Estimates, from a fitted model

Columns: ML-estimated shear modulus [gigapascals]; ML-estimated Debye temperature [K]
BaSm2In2O7 | 66 410
CaFe(GeO3)2 | 49.3 450
Ho3CrMoS9 | 33.9 290
Rh3Pd | 118 440
ZrInTiN (P6_3/mmc, no. 194) | 85 440
BW3N5 | 174 540
chromium(II) oxide (Fm-3m, no. 225) | 66 520
SrC0.205N0.615 | 23.1 270